Calculated results with some random noise added

approximate DFT-HSE06 predicts that an O vacancy neighboring Al at the Y position (VO–AlY) in cubic Y2O3 (space group Ia-3) has a (2-/-) CTL above the VBM of 5.78 eV.
approximate DFT-HSE06 gives C on N's site in β-Si3N4 (space group P63/m) an acceptor ionization energy (-/0) of 2.07 eV.
approximate DFT-HSE06 gives a Ga vacancy neighboring O at the As position (VGa–OAs) in GaAs an acceptor ionization energy (-/0) of 0.65 eV.
approximate DFT-HSE06 predicts that interstitial Cu neighboring La at the Hf position (Cu(i)–La(Hf)) in m-HfO2 has a (0/+) CTL above the VBM of 3.07 eV.
approximate DFT-HSE06 predicts that an In vacancy neighboring Ti at the In position (VIn–TiIn) in c-In2O3 (remark: the host may rearrange around Ti_In–v_In(+1)) has a (2-/+) CTL above the VBM of 1.84 eV.
approximate DFT-HSE06 gives a Ga vacancy neighboring Al at the Ga position (VGa–AlGa) in beta-Ga2O3 (remark: Al_Ga–v_Ga(+1) can rearrange into a lower defect; Al_Ga–v_Ga can rearrange into a lower defect) a (0/+) CTL above the VBM of 0.79 eV.
approximate DFT-HSE06 predicts that C on S's site in 2H-WS2 (space group P63/mmc) has a (2-/-) CTL above the VBM of 1.26 eV.
approximate DFT-HSE06 gives Si at the B position neighboring C at the B position (SiB–CB) in BN (space group F-43m) a (0/2+) CTL above the VBM of 4.14 eV.
approximate DFT-HSE06 gives C on Al's site next to interstitial H in alpha-Al2O3 (space group R-3c) (remark: C_Al–H_i(+2) may not be converged) a (0/2+) CTL above the VBM of 3.25 eV.
approximate DFT-HSE06 gives Al at the Si position neighboring Al at the Si position (AlSi–AlSi) in Si2N2O (space group Cmc2_1) a (2-/-) CTL above the VBM of 1.57 eV.
approximate DFT-HSE06 gives W at the Hf position (WHf) in HfZrO4 (space group Pc) (chemically ordered alloy) a (0/+) CTL above the VBM of 3.64 eV.
approximate DFT-HSE06 gives interstitial O neighboring a C-on-Si antisite (O(i)–C(Si)) in 4H-SiC (remark: C_Si–O_i(+1) can rearrange into a lower defect; C_Si–O_i can rearrange into a lower defect) a (0/+) CTL above the VBM of 1.03 eV.
approximate DFT-HSE06 predicts that W at the In position neighboring Sn at the In position (WIn–SnIn) in InGaZnO4 (space group P2/m) (chemically ordered alloy) (remark: at or just beyond a band edge in HSE06) has a (+/2+) CTL above the VBM of 2.89 eV.
approximate DFT-HSE06 predicts that P at the Te position neighboring Cl at the Te position (PTe–ClTe) in ZnTe (remark: the host may rearrange around Cl_Te–P_Te(-2)) has a (2-/0) CTL above the VBM of 1.99 eV.
approximate DFT-HSE06 predicts that N at the O position neighboring C at the Si position (NO–CSi) in alpha-quartz SiO2 has an acceptor ionization energy (-/0) of 4.2 eV.
approximate DFT-HSE06 predicts that Se at the S position neighboring C at the S position (SeS–CS) in molybdenite (MoS2) (space group P6_3/mmc) (remark: C_S–Se_S(-1) has its parts in two layers; C_S–Se_S(-2) has its parts in two layers) has a (2-/-) CTL above the VBM of 1.29 eV.
approximate DFT-HSE06 gives a P vacancy neighboring Se at the P position (VP–SeP) in InP (remark: at or just beyond a band edge in HSE06) a (2+/4+) CTL above the VBM of 0.02 eV.
approximate DFT-HSE06 gives Mg at the Ti position (MgTi) in rutile TiO2 (space group P4_2/mnm) (remark: sensitive to the host's soft mode) a (2-/0) CTL above the VBM of 0.23 eV.
approximate DFT-HSE06 predicts that Ge at the Al position (GeAl) in AlN has a (-/+) CTL above the VBM of 4.26 eV.
approximate DFT-HSE06 gives the vacancy neighboring the vacancy (VC–VC) in diamond (C) an acceptor ionization energy (-/0) of 1.68 eV.
approximate DFT-HSE06 predicts that Li at the Ga position neighboring As at the N position (LiGa–AsN) in GaN (remark: As_N–Li_Ga can rearrange into a lower defect) has a (2-/-) CTL above the VBM of 1.66 eV.
approximate DFT-HSE06 predicts that Ga on Cd's site next to a vacancy of Te in zinc-blende CdTe (space group F-43m) has a (-/+) CTL above the VBM of 0.94 eV.
approximate DFT-HSE06 predicts that interstitial Na neighboring a substitutional Pt dopant (Na(i)–Pt(Si)) in Si has a (+/2+) CTL above the VBM of -0.28 eV.
approximate DFT-HSE06 gives F on O's site next to F on O's site in MgO (space group Fm-3m) a (0/2+) CTL above the VBM of 5.92 eV.
approximate DFT-HSE06 predicts that As at the Ge position (AsGe) in rutile GeO2 has a (-/+) CTL above the VBM of 3.79 eV.
approximate DFT-HSE06 gives In at the Zn position neighboring F at the O position (InZn–FO) in ZnO a (0/2+) CTL above the VBM of 2.55 eV.
approximate DFT-HSE06 gives an O vacancy neighboring F at the O position (VO–FO) in monoclinic ZrO2 (space group P2_1/c) a (2+/3+) CTL above the VBM of 3.65 eV.
approximate DFT-HSE06 gives an O vacancy neighboring an O vacancy (VO–VO) in hexagonal La2O3 (space group P-3m1) a (4-/3-) CTL above the VBM of 5.16 eV.